Estimates for ideal, clean interfaces

formula & theory & remark & work of separation [J/m²] \\
\hline
BN(110) (F-43m)/Cd$_2$GeAs$_4$(001) (Pnma) & ML-estimated r²SCAN+rVV10 & - & 0.44 \\
Ti$_3$AlN(110) (Pm-3m)/HfGe$_2$(010) (Cmcm) & ML-estimated r²SCAN+rVV10 & - & 3.81 \\
LaPb$_3$(111) (Pm-3m)/Y$_2$C(0001) (R-3m) & ML-estimated r²SCAN+rVV10 & - & 2.1 \\
CdZnTe$_2$(100) (P-4m2) [zincblende (110)]/GaAs(110) (F-43m) & ML-estimated r²SCAN+rVV10 & - & 0.47 \\
P6/mmm BaAg5(0001) on Im-3m Li(111) & ML-estimated r²SCAN+rVV10 & - & 1.65 \\
TiAl(101) on CaF2(110) (fluorite structure) & ML-estimated r²SCAN+rVV10 & this method failed a lab check: a work of adhesion's change between two substrates & 0.62 \\
I-4 Ni3P(101) on Pnma SrCaSi(100) & ML-estimated r²SCAN+rVV10 & this method failed a lab check: work of separation & 2.02 \\
CaUO$_4$(01-12) (R-3m)/LiH(100) (Fm-3m) & ML-estimated r²SCAN+rVV10 & - & 0.73 \\
Ce(111) on BN(110) (zinc blende structure) & ML-estimated r²SCAN+rVV10 & this method failed its lab check & 1.96 \\
Na(110) (Im-3m)/HfB$_2$(10-11) (P6/mmm) & ML-estimated r²SCAN+rVV10 & - & 1.41 \\
Ba$_3$Nb$_2$O$_8$(0001) (R-3m)/RbAlF$_4$(100) (P4/mbm) & ML-estimated r²SCAN+rVV10 & - & 0.51 \\
MnIr(112) (P4/mmm)/SmRh(100) (Pm-3m) & ML-estimated r²SCAN+rVV10 & - & 4.16 \\
Pnma ZrPtGe(001) on P63/m PrBr3(10-10) & ML-estimated r²SCAN+rVV10 & this method failed a lab check: work of separation & 0.57 \\
CaF$_2$(111) (Fm-3m)/CaHI(001) (P4/nmm) & ML-estimated r²SCAN+rVV10 & - & 0.17 \\
Mo(110)/Hf-terminated orthorhombic perovskite-type SrHfO$_3$(010) & ML-estimated r²SCAN+rVV10 & this method failed a lab check: a work of adhesion's change between two substrates & 1.77 \\
Hf(0001)/SiO$_2$(100) (rutile type) & ML-estimated r²SCAN+rVV10 & this method failed a lab check: a work of adhesion's change between two substrates & 1.41 \\